Estimates, from a fitted model

Columns: ML-estimated index of refraction; ML-estimated Young's modulus [GPa]
Co2Cr3Rb2O12 = 2.0 46.2
Cl24Cr2Cs6Sn3 = 1.7 16.3
SrTl2S2O14H12 = 1.6 23.8
AgKSO4 = 1.6 37.3
BiFeSe2Cl (Pnma, no. 62) = 3.3 46.2
Ca0.38Sr0.31Ba0.3069Mn0.0031F2 = 1.4 79
SnNa2Br6 = 1.8 15.1
ZnNi2O6Cl2 = 1.8 73
KBrO2F2 = 1.5 22.6
KErW2O8 = 2.0 99
Cd0.99Mg0.01O = 2.4 128
TlGdTe2 = 3.4 46.7
GaH3 = 1.8 19.5
Al2Mn3Ge3O12 = 1.9 208
Cd2SeBr8 = 2.1 19.4
Zn7Si4H2O16 = 1.7 97
H4MnBr2O2 = 1.7 27.7
Y0.995Nd0.005VS4 = 2.8 56
C8Cl2Co2O8Si = 1.6 25.7
Sn2Ca5As6 (Pbam, no. 55) = 3.5 75
Ga2K8O7 = 1.6 41.9
SnCO3 = 1.9 34.9
TaCsS2O9 = 1.7 45.9
Zn2NiP2O8 = 1.7 106